Within ML-r²SCAN+rVV10, InN(10-10) on a Ge(100) substrate (remark: this method failed a lab check) is found to have an interfacial work of separation of 1.98 J m⁻². Within ML-r²SCAN+rVV10, Au(110) on a Bi2Al4O9(010) substrate (remark: this method failed a lab check) is found to have an interfacial work of separation of 0.54 J m⁻². Pnma Pd3B(010) on I-42d CuBSe2(110) was studied in ML-r²SCAN+rVV10 (remark: this method failed a lab check), where its interfacial work of separation equals 1.36 J m⁻². Within ML-r²SCAN+rVV10, cubic CdS(110) on a Si(100) substrate, fit 3 (remark: this method failed a lab check) is found to have an interfacial work of separation of 1.35 J m⁻². NiSb(10-10) on a SrSi(100) [P213] substrate was studied in ML-r²SCAN+rVV10 (remark: this method failed a lab check), where its interfacial work of separation equals 1.41 J m⁻². TiO2(101) [I41/amd] on a GdTaO4(001) substrate was studied in ML-r²SCAN+rVV10 (remark: this method failed a lab check), where its interfacial work of separation equals 1.39 J m⁻². Within ML-r²SCAN+rVV10, KLaTe2(0001) on a Cu2ZnGeSe4(001) substrate (remark: this method failed a lab check) is found to have an interfacial work of separation of 0.50 J m⁻². SiGe(110) on a Cs2ZrCl6(110) substrate was studied in ML-r²SCAN+rVV10 (remark: this method failed a lab check), where its interfacial work of separation equals 0.25 J m⁻².